| Crystal | Symmetry | Method | low-frequency dielectric constant |
|---|---|---|---|
| strontium gallium selenide (SrGa2Se4) | R-3 | ML-r²SCAN | 11.0 |
| HgGa2Se2S2 | C2 | ML-r2SCAN+rVV10 and HSE06 | 11.2 |
| CeSb4SnO7(BO3)2 | P1 | ML-HSE | 15.3 |
| Cs2Hf2O5 | C2/m | ML-r²SCAN | 11.7 |
| Gd3Sc4Bi3I2O14 | Fmm2 | ML-r²SCAN | 25.1 |
| zinc gallium selenide (Zn3Ga2Se6) | P4/ncc | ML-r²SCAN | 9.6 |
| Mg6Mn6Ga9Co9O40 | R3 | ML-HSE | 11.3 |
| NaCaY2PS7 | P4mm | ML-HSEsol | 12.3 |
| thallium actinium bismuth sulfide (Tl2AcBiS4) | P2/m | ML-r2SCAN+rVV10 | 53.7 |
| Y4Sc3InO12 | P1 | ML-r²SCAN | 17.8 |
| MgHgCd2S4 | I-42m | ML-r²SCAN | 10.1 |
| potassium zinc zirconium sulfide (K2Zn2ZrS5) | C2/m | ML-r2SCAN and r2SCAN+rVV10 | 22.1 |
| Cs2Sn2Te12W3Au2 | R-3m | ML-r²SCAN | 13.1 |
| bismuth scandium oxide (BiScO3) | Pna21 | ML-HSE | 38.6 |
| lithium niobium oxide (Li3NbO3) | P21 | ML-r2SCANh | 12.2 |
| lead cadmium fluoride (PbCdF4) | P4/mmm | ML-r²SCAN | 18.7 |
| β-Lu2Si2O7 | - | ML-r²SCAN | 8.7 |
| potassium lithium europium oxide (K2Li4Eu4O9) | C2/m | ML-HSE | 15.7 |
| potassium zinc gallium phosphide (KZnGa3P4) | R3m | ML-r2SCANh | 11.5 |
| chromium molybdenum tungsten oxide (Cr6Mo4W2O27) | F23 | ML-r²SCAN | 8.3 |
| Ba3SrTe2O9 | R3c | ML-r²SCAN | 24.2 |
| Zr2Cr2Ni9Sb2O26 | P-1 | ML-r2SCAN+U and PBEsol+U | 19.0 |
| CaPtW3O12 | R-3 | ML-r2SCANh | 6.24 |
| strontium plutonium oxide (Sr2PuO4) | Pbam | ML-r2SCAN+U, with HSE06's ε∞ | 13.9 |
| FrNaHgSe2 | Cmme | ML-r²SCAN | 8.6 |
| ordered GdScCr2Sn0.5Ge0.5O11 | R-3 | ML-PBE0 | 10.6 |
| ordered CuAlTe1.5Se0.5 | C2 | ML-r²SCAN | 9.9 |
| bismuth tin oxide (Bi2Sn2O7) | Fd-3m | ML-r2SCAN, with HSE06's ε∞ | 49.6 |
| BiSnSe2F | P4/nmm | ML-r²SCAN | 164 |
| ordered Cs0.875Rb0.125BiS2 | P-3m1 | ML-r²SCAN | 41.9 |
| magnesium tin arsenide (MgSnAs2) | I-42d | ML-r²SCAN | 12.1 |
| AgMg(SeO3)2 | C2/m | ML-r²SCAN | 8.4 |